Estimates from a network trained on simulations for possibly hypothetical materials:

orthorhombic strontium manganese phosphide (SrMn₂P₂) [Pnma]; ML-r2SCAN and r2SCAN+rVV10; optical permittivity ε_opt: 10.5
In₀.₂₅Ga₀.₇₅As₀.₃₇₅P₀.₆₂₅/AlSb₀.₇₅As₀.₂₅ heterojunction on Ge(110); ML-HSE06 + SOC (remark: this method failed a lab check); ΔE_v (In₀.₂₅Ga₀.₇₅As₀.₃₇₅P₀.₆₂₅ relative to AlAs₀.₂₅Sb₀.₇₅): -0.80 eV
SrHfO₃/LaY₀.₅Al₀.₅O₃ heterojunction on AgNbO₃(001); an ML model of a dielectric-dependent hybrid + SOC (remark: this method failed a lab check); ΔE_c (LaAl₀.₅Y₀.₅O₃ relative to SrHfO₃): 0.85 eV
amorphous Si75Ti25 oxynitride with 33% N; an ML model of a learned potential; mass density: 2.87 g/cm3